Estimated by a model fitted to DFT

ML-r2SCAN+rVV10 gives MgI2(0001) [P-3m1] with a Ta3Al2C(100) [P4132] overlayer (remark: this method failed a lab check: work of separation) an interfacial work of separation of 0.4 J m⁻². ML-r2SCAN+rVV10 predicts that Fm-3m NbN(100) on I4/mcm Hf2Si(001) has an interfacial work of separation of 3.1 J m⁻². ML-r2SCAN+rVV10 gives LaPb3(110) [Pm-3m] with a LaNi2(110) [Fd-3m] overlayer an interfacial work of separation of 2 J m⁻². ML-r2SCAN+rVV10 predicts that R-3m CuAlO2(01-12) on Fm-3m MgO(100) has an interfacial work of separation of 1.7 J m⁻². ML-r2SCAN+rVV10 predicts that PrOBr(001) [P4/nmm] with a LaBi(100) [Fm-3m] overlayer (remark: this method failed a lab check: work of separation) has an interfacial work of separation of 0.3 J m⁻². ML-r2SCAN+rVV10 gives Sr2Nb5O9(001) [P4/mmm] with a Mo3Al2C(100) [P4132] overlayer an interfacial work of separation of 2.4 J m⁻². ML-r2SCAN+rVV10 predicts that Ga(010) on MgO(001) (rock salt structure) (remark: this method failed a lab check: a work of adhesion's change between two substrates) has an interfacial work of separation of 0.4 J m⁻². ML-r2SCAN+rVV10 gives CuScO2(11-20) [P63/mmc] with an AlInAs2(001) [P-4m2] [zincblende (100)] overlayer an interfacial work of separation of 1.1 J m⁻². ML-r2SCAN+rVV10 gives ZnP2(001) [P43212] with a ZrIr3(100) [Pm-3m] overlayer (remark: this method failed a lab check: work of separation) an interfacial work of separation of 3.3 J m⁻². ML-r2SCAN+rVV10 predicts that LaCuOSe(102) [P4/nmm] with a BiOBr(001) [P4/nmm] overlayer has an interfacial work of separation of 0.5 J m⁻². ML-r2SCAN+rVV10 gives VTc(110) [Pm-3m] with a Nb(110) [Im-3m] overlayer an interfacial work of separation of 5 J m⁻². ML-r2SCAN+rVV10 predicts that Mg(0001) [P63/mmc] with a Cs(110) [Im-3m] overlayer has an interfacial work of separation of 0.5 J m⁻².